K2NiSb2 (Cmcm), Ni migration by the interstitial mechanism, charge: 3, path: the easiest; ML-HSE06 on a learned potential's paths; migration barrier: 0.69 eV
Y2Ge2O7 (P21/c), Y migration by the vacancy mechanism, charge: 3, path: the easiest; ML-r2SCAN on a learned potential's paths; migration barrier: 1.74 eV
ErCoGe (#62), Ge vacancy migration, path: the easiest; ML-r2SCAN on a learned potential's paths; migration barrier: 2.11 eV
Na3GaS3 (P21/c), Ga migration by the interstitial mechanism, charge: 1, path: the easiest; ML-r2SCAN on a learned potential's paths; migration barrier: 0.50 eV